Estimates, from a fitted model

Columns: ML-estimated bandgap [eV]; ML-estimated thermal conductivity [W/(m K)]; ML-estimated volume per atom [Å^3]; ML-estimated Debye temperature [K]; ML-estimated Young modulus [GPa]
W2Se3O 1.50, 14.6, 18.6, 231, 96
In0.95Ga0.05As 0.45, 11.4, 28, 246, 72
Te0.2Se0.8 1.44, 1.23, 28, 157, 32.7
InSb0.96N0.04 0.13, 6.0, 33, 203, 54
AgInS1.62Te0.38 1.63, 0.68, 26, 189, 40.6
Li2Dy2Ti3O10 3.52, 1.99, 11.2, 540, 192
Ba2Sc0.41In0.59SbO6 4.01, 2.83, 14.2, 452, 195
La0.81Y0.19H3 (Fm-3m) 2.07, 3.29, 11.1, 414, 106
C(ClO3)2 6.12, 2.52, 15.3, 202, 15.9
Cs2Ag4Se3 1.10, 0.275, 28, 146, 30.8
Ba5Y3O12 2.73, 3.37, 17.1, 348, 115
Pr6Sn2Se4S19 1.82, 1.01, 24, 248, 57
Fe4Si3Se12 0.88, 2.86, 22, 217, 47.7
SrLaBiS4 1.62, 0.79, 25, 251, 72
Hg2PbO4 1.79, 2.10, 15.1, 177, 57
AsOI 2.54, 2.01, 25, 161, 29.8
PRuO 1.51, 17.8, 12.0, 625, 326
Er2CN2O2 4.71, 5.5, 13.6, 311, 90
Fe0.17ZrSe1.97Te0.03 (P-3m1) 0.39, 2.09, 24, 229, 64
Ba2Si2Se5 2.96, 0.95, 29, 189, 40.3
RbLaCdS3 3.24, 1.16, 29, 204, 40.6
BaMgSiS4 4.20, 1.23, 24, 275, 50.0
Cs2Li0.8Ag0.2TaS4 2.97, 0.63, 30, 149, 21.7
InSb2S4Cl0.13F0.87 1.85, 0.84, 23, 214, 40.9